| formula | space group | case | method | remark | result |
|---|---|---|---|---|---|
| SrYAgO3 | Cmcm | (010) surface, from the bulk band edges | ML-r2SCAN+rVV10 | - | ionization energy 3.84 eV |
| crystalline NbZrC2/amorphous HfO2 interface, interfacial oxygen 4.5 nm⁻² | - | - | ML-r²SCAN | a learned potential made the glass; this method failed a lab check | effective work function 3.63 eV |
| O9Si3SnSr | P-6c2 | Sr(i) diffusion, ion charge: 2, path: the easiest | ML-HSE06 on a learned potential's paths | - | migration barrier 2.55 eV |
| SrHf0.5Sn0.5O3/BaSn0.5Ge0.5O3 interface, (001) orientation, at the in-plane lattice constant of GdScO3 | - | - | an ML model of a dielectric-dependent hybrid + spin-orbit coupling | this method failed a lab check | hole barrier from the first layer into the second -0.39 eV |
| N2PSScTh2 | R3m | - | ML-HSE | - | predicted band gap 1.43 eV |
| BeSb2S4 | R-3m | - | ML-r2SCAN+rVV10 | without LO-TO splitting | highest zone-center phonon frequency 536 cm-1 |
| Li3CuSeS | P21 | (010) surface | ML-r2SCAN+rVV10 | - | surface energy 0.48 J/m2 |
| Cl2Cu3H6Se6Zn | P2_1/c | - | ML-r²SCAN | - | shear modulus 9.4 GPa |
| NiSe3U | Pnma | uranium–nickel anti-site defect pair, charge: 0 | ML-r²SCAN | - | energy to exchange two nearby atoms 2.46 eV |
| YPdAg | I4mm | - | ML-r²SCAN | - | formation energy -0.59 eV/atom |
| MgP2Si | Pna2_1 | Al on the Si site (Al(Si)) | ML-HSE | further charges may be stable | transition level above valence band (0/-1) 0.18 eV |
| amorphous Si89B11 oxynitride with 5% N | - | - | ML-r2SCAN+rVV10 | a learned potential made the glass | formation energy -2.81 eV/atom |